Surrogate-model predictions

At the ML-HSE06 hybrid DFT level, an O monovacancy adjacent to a Co interstitial defect in monoclinic hafnia shows an Eb (V_O[+2] + Co_i[+2] → (V_O–Co_i)[+4], energy released on pairing) of -0.61 eV.
At the surrogate HSE06 hybrid DFT level, a Cl dopant on a C site adjacent to an O dopant on a C site in 4H-silicon carbide shows an Eb (Cl_C[-1] + O_C[0] → (Cl_C–O_C)[-1], energy released on pairing) of 1.23 eV.